ZnTe (P4/nmm), (001) surface by ML-r2SCAN => specific surface energy 0.04 J/m²
Fd-3m ZnAl2O4(100) on C2/m Ga2O3(100) by ML-r2SCAN+rVV10 with HSE06 band edges => band offset VBM(ZnAl₂O₄) − VBM(Ga₂O₃) -1.00 eV
BaIn₂Se₂ (R-3m) by ML-HSE06 => electronic contribution to the dielectric constant 8.4
Er(ClO₄)₃(0001) (P6₃/m) by ML-r2SCAN => specific surface energy 0.24 J/m²
C₁₂H₂₄Br₂FeN₂₄Se₆ (P-1) by ML-r2SCAN+rVV10 => predicted VBM–CBM gap 0.93 eV
La3IrSn2 (Cmmm) by ML-r2SCAN => bare plasma frequency ω_pl 2.84 eV
Ba3BPSe7 (Pnma) by ML-r2SCAN+rVV10 (remark: without LO-TO splitting) => highest phonon wavenumber at q = 0 (without LO–TO splitting) 741 cm⁻¹
Fm-3m CrN(100) on I-42d ZnSnSb2(101) by ML-r2SCAN+rVV10 with HSE06 band edges => band offset VBM(CrN) − VBM(ZnSnSb₂) -1.03 eV
GaAs0.8125Sb0.1875/Al0.0625Ga0.9375As0.75Sb0.25 on InP(001) by ML-HSE06+SOC (remark: this method failed a lab check) => band offset VBM(GaAs₀.₈₁₂₅Sb₀.₁₈₇₅) − VBM(Al₀.₀₆₂₅Ga₀.₉₃₇₅As₀.₇₅Sb₀.₂₅) 0.01 eV
germanium strontium aluminum oxynitride glass (Ge₀.₇Sr₀.₂₆Al₀.₀₄O₁.₀₄₇N₀.₄₄₉) by ML-r2SCAN with HSE06's shift (remark: a learned potential made the glass; this method failed a lab check) => predicted Tauc bandgap E_g 3.72 eV
Ti₃Os₂Zn (P4/mmm) by ML-r2SCAN => B_0 199 GPa
CdAlSbS (R3m), carbon at the antimony position (CSb) by ML-r2SCAN+rVV10 with HSE06 band edges (remark: further charges may be stable) => (0/-1) defect level above the top of the valence band 0.03 eV
Ba₆Ce₅TiO₁₈ (C2/m) by ML-r2SCAN => modulus of rigidity (G) 54 GPa
Zr₄MgRh(100) (F-43m) by ML-r2SCAN => specific surface energy 1.70 J/m²
GaMoN₃(11-20) (R3c) by ML-r2SCAN+rVV10 => valence band maximum below the vacuum level 6.30 eV
Ba0.5Sr0.5ZrO3/Sr0.5Pb0.5TiO3 on Sr0.5Pb0.5TiO3(001) by an ML model of a dielectric-dependent hybrid+SOC (remark: this method failed a lab check) => band offset CBM(Sr₀.₅Pb₀.₅TiO₃) − CBM(Ba₀.₅Sr₀.₅ZrO₃) -1.47 eV
Zr₀.₃₇Nb₀.₃₁La₀.₁₈Hf₀.₁₄Ox glass by ML-r2SCAN+rVV10 (remark: a learned potential made the glass) => Young's modulus E 107 GPa
monolayer MoTe2 on Al(100) by ML-r2SCAN+rVV10 with HSE06 band edges (remark: this method failed a lab check) => electron barrier height 0.63 eV
Te₀.₃₉Ge₀.₂₄Si₀.₁₄S₀.₁₃Se₀.₁ glass by ML-HSE06 (remark: a learned potential made the glass) => predicted bandgap energy with band tails omitted 1.70 eV
TiPd3Au4 (Immm), (100) surface by an ML model of the study of adsorption in HSE06 (starting from r2SCAN's structures) => energy of adsorption of CO from the Heyd–Scuseria–Ernzerhof (HSE06) functional -1.07 eV
Gd₂HgS₄(01-12) (R3c) by ML-r2SCAN => r2SCAN-calculated adsorption energy E_ads for CO -0.53 eV
amorphous HfO₂–Ti₃Ta interface, with 2 interfacial O atoms per nm² by ML-r2SCAN (remark: a learned potential made the glass; this method failed a lab check) => effective work function of the metal on the dielectric 3.64 eV
CsKSc₂S₄ (P-6m2) by ML-HSE06 => predicted VBM–CBM gap 2.75 eV
Hf₄Ta₇NbGe₁₂ (F222) by ML-r2SCAN => enthalpy of formation -0.47 eV/atom
RuBe₂(20-21) (P6₃/mmc) by an ML model of the study of adsorption in HSE06+D4 (starting from r2SCAN's structures) => energy of adsorption of hydrogen from D4-corrected HSE06 -0.98 eV
LuY15O24 (C2), (100) surface by ML-r2SCAN => valence band maximum below the vacuum level 4.58 eV
Ta10W (C2/m) by ML-r2SCAN => predicted VBM–CBM gap 0.00 eV
Ag2HgGeSeS3 (P1) by ML-r2SCAN+rVV10 => modulus of rigidity (G) 13.2 GPa
C (P6₃/mmc), single sulfur impurity atom by ML-r2SCAN+rVV10 => solution enthalpy referenced to the pure solute element 4.54 eV
interface between V₂AlC and 4H-SiC(0001) by ML-r2SCAN with HSE06 band edges (remark: this method failed a lab check) => electron barrier height 0.50 eV
La₀.₃₇Al₀.₃₃Si₀.₃Ox glass by an ML model of a learned potential => density ρ 4.18 g/cm^3
KCaCoRuN6 (Pmm2) by ML-r2SCAN => modulus of rigidity (G) 21.5 GPa